# Predictions of a model fitted to DFT for materials that may not exist (not first-principles results)

ML-r2SCAN+U+rVV10 run on MgMn2O5 [C2/c] finished: bulk modulus B0 = 174 GPa